1. Sr₂BiTaO₆ [#12]: ML-r2SCAN meta-GGA valence-band hole effective mass 0.60 m₀
2. Cr₇Ti₄C₁₂ [#2], (10-1) surface: ML-r2SCAN meta-GGA surface energy σ 1.63 J m⁻²
3. Ga₀.₃₇₅In₀.₆₂₅P/Cd₀.₀₆₂₅Mg₀.₉₃₇₅S₀.₇₅Te₀.₂₅ heterostructure, (001) orientation, at the in-plane lattice constant of InP: ML-HSE06 + spin-orbit coupling (remark: this method failed a lab check) band offset VBM(In₀.₆₂₅Ga₀.₃₇₅P) − VBM(Cd₀.₀₆₂₅Mg₀.₉₃₇₅S₀.₇₅Te₀.₂₅) 0.81 eV
4. FeCo4Ru [P3m1]: ML-r2SCAN, from the Fermi surface average unscreened plasma frequency 5.23 eV
5. VTcTe [F-43m]: ML-HSE06 hybrid DFT predicted band-gap energy 0.50 eV
6. Y₄Rh₃ [#220], (411) surface: ML-r2SCAN meta-GGA surface energy σ 1.24 J m⁻²
7. Ca₅In₃F [#140], (100) surface: ML-r2SCAN meta-GGA WF 2.78 eV
8. C₁₈H₁₅ClN₂O₂ [#2]: ML-HSE06 hybrid DFT predicted band-gap energy 3.41 eV